Estimated by a model fitted to DFT

Compound & Theory & Work of separation [J/m²] \\
\hline
La(0001) (P6$_3$/mmc)/Ca(100) (Fm$\bar{3}$m) interface & ML-predicted r2SCAN+rVV10 & 1.23 \\